## MgAg on InAlAs2(110)
ML-DFT (r2SCAN) results
interfacial energy γ: 0.34 J/m2